Neural-network predictions for materials that may not exist.

Within ML-r2SCAN, orthorhombic ZnHf$_{4}$N$_{2}$ [Cmcm] (remark: without LO-TO splitting) is found to have a maximum zone-center phonon frequency (no LO-TO splitting) of 551 1/cm.
monoclinic AlFeZn$_{4}$O$_{7}$ [P2/m] was studied in ML-r2SCAN+U (remark: without LO-TO splitting), where its maximum zone-center phonon frequency (no LO-TO splitting) equals 696 1/cm.
triclinic CrAs$_{2}$P$_{9}$O$_{27}$ [P$\bar{1}$] was studied in ML-r2SCAN (remark: without LO-TO splitting), where its maximum zone-center phonon frequency (no LO-TO splitting) equals 1351 1/cm.
triclinic TaY$_{3}$SrBa$_{2}$S$_{10}$ [P$\bar{1}$] was studied in ML-r2SCAN+rVV10 (remark: without LO-TO splitting), where its maximum zone-center phonon frequency (no LO-TO splitting) equals 370 1/cm.
Within ML-r2SCAN, monoclinic TiNaF$_{5}$ [C2/c] (remark: without LO-TO splitting) is found to have a maximum zone-center phonon frequency (no LO-TO splitting) of 678 1/cm.
Within ML-r2SCAN, hexagonal silver gallate [P6$_{3}$/mmc] (remark: without LO-TO splitting) is found to have a maximum zone-center phonon frequency (no LO-TO splitting) of 698 1/cm.
rhombohedral BiSrBaAsO$_{6}$ [R3] was studied in ML-r2SCAN (remark: without LO-TO splitting), where its maximum zone-center phonon frequency (no LO-TO splitting) equals 687 1/cm.
tetragonal yttrium nickel borocarbide [I4/mmm] was studied in ML-r2SCAN (remark: without LO-TO splitting), where its maximum zone-center phonon frequency (no LO-TO splitting) equals 1320 1/cm.
triclinic YRbO$_{3}$ [P1] was studied in ML-r2SCAN (remark: without LO-TO splitting), where its maximum zone-center phonon frequency (no LO-TO splitting) equals 926 1/cm.
K3SmSb2 [Ibam] was studied in ML-r2SCAN+rVV10 (remark: without LO-TO splitting), where its maximum zone-center phonon frequency (no LO-TO splitting) equals 167 1/cm.
MgCd2Se3 [Cmc21] was studied in ML-HSEsol (remark: without LO-TO splitting), where its maximum zone-center phonon frequency (no LO-TO splitting) equals 290 1/cm.
triclinic FeK$_{3}$O$_{3}$ [P$\bar{1}$] was studied in ML-r2SCAN (remark: without LO-TO splitting), where its maximum zone-center phonon frequency (no LO-TO splitting) equals 652 1/cm.
Within ML-r2SCAN+U, rhombohedral Ru$_{2}$Cr$_{2}$O$_{11}$ [R$\bar{3}$m] (remark: without LO-TO splitting) is found to have a maximum zone-center phonon frequency (no LO-TO splitting) of 986 1/cm.
AsOF3 [P-1] was studied in ML-r2SCAN+rVV10 (remark: without LO-TO splitting), where its maximum zone-center phonon frequency (no LO-TO splitting) equals 945 1/cm.
Cu2MgAu4S8 [R-3m] was studied in ML-r2SCAN (remark: without LO-TO splitting), where its maximum zone-center phonon frequency (no LO-TO splitting) equals 400 1/cm.
Pb2CaCrO6 [P-1] was studied in ML-r2SCAN+rVV10 (remark: without LO-TO splitting), where its maximum zone-center phonon frequency (no LO-TO splitting) equals 890 1/cm.
rhombohedral Zr$_{7}$Sr$_{2}$O$_{16}$ [R$\bar{3}$] was studied in ML-HSE06 (remark: without LO-TO splitting), where its maximum zone-center phonon frequency (no LO-TO splitting) equals 774 1/cm.
Within ML-r2SCAN, hexagonal GaPtU [P$\bar{6}$2m] (remark: without LO-TO splitting) is found to have a maximum zone-center phonon frequency (no LO-TO splitting) of 186 1/cm.
Within ML-r2SCAN, triclinic BiAg$_{2}$GaY$_{8}$S$_{16}$ [P$\bar{1}$] (remark: without LO-TO splitting) is found to have a maximum zone-center phonon frequency (no LO-TO splitting) of 360 1/cm.
Li2O [Fm-3m] was studied in ML-r2SCAN0 (remark: without LO-TO splitting), where its maximum zone-center phonon frequency (no LO-TO splitting) equals 550 1/cm.
Cs3Cu3As2 [R-3m] was studied in ML-r2SCAN (remark: without LO-TO splitting), where its maximum zone-center phonon frequency (no LO-TO splitting) equals 298 1/cm.
trigonal MnMgSrPO [P3m1] was studied in ML-r2SCAN+rVV10 (remark: without LO-TO splitting), where its maximum zone-center phonon frequency (no LO-TO splitting) equals 517 1/cm.
Within ML-r2SCAN+rVV10, tetragonal thallic arsenate [I4$_{1}$/amd] (remark: without LO-TO splitting) is found to have a maximum zone-center phonon frequency (no LO-TO splitting) of 887 1/cm.
hexagonal Co$_{2}$SbN [P6$_{3}$/mmc] was studied in ML-r2SCAN (remark: without LO-TO splitting), where its maximum zone-center phonon frequency (no LO-TO splitting) equals 594 1/cm.